Sc2CoSb3 in P-4m2, No. 115
functional: ML-r²SCAN
R at λ = 633 nm: 50.9 %

CsCeRhAu3 in P21/m, No. 11
functional: ML-r2SCAN+rVV10
density ρ: 10.2 g/cm^3

ordered Cd0.75Zn0.25S in Pmn21, No. 31, cadmium-on-zinc antisite defect, Δμ at the growth limit of lowest defect ΔHf
functional: ML-r2SCAN with HSE06 band edges
remark: further charges may be stable
E_form at the VBM (q = 0): 0.00 eV

HfCu2AgSe5 in Pm, No. 6
functional: ML-r2SCAN+rVV10
ratio of absorption cross-section to particle volume for a small sphere suspended in water at wavelengths of 700 to 1350 nm: 10.3 μm²/μm³